According to ML-r2SCAN meta-GGA, Al with Te in solid solution (750 K) has a segregation free energy at grain boundaries (ΔF_seg) of -1.1 eV. At the ML-r2SCAN+rVV10 level, K₃VZn₂₁Hg₇Se₃₂ (I4̄2m) shows a hole eff. mass of 1.1 m_e.